Machine-learning estimates, not calculations

{"formula": "c-Si", "case": "Na interstitial beside Se on the Si site", "xc": "surrogate HSE06", "remark": "shallow levels aren't counted", "thermodynamic +1/0 level above the valence band [eV]": 1.06}
{"formula": "bixbyite Sc2O3", "case": "nearest-neighbor pair of a H_i interstitial and substitutional molybdenum on the scandium sublattice", "xc": "ML-estimated HSE06", "remark": "shallow levels aren't counted", "transition level above valence band (+3/+2) [eV]": 2.33}